Estimates from a network trained on simulations for real and hypothetical materials (not calculations)

1. SrAu4Sn (C2/m): ML-r2SCAN enthalpy of formation -0.42 eV per atom
2. Zn3Ga2Ge2 (Pmma): ML-r2SCAN enthalpy of formation 0.09 eV per atom
3. MnFeCo3Mo (Cm): ML-r2SCAN enthalpy of formation 0.05 eV per atom
4. La3Ag3Sn4 (P1): ML-r2SCAN enthalpy of formation -0.64 eV per atom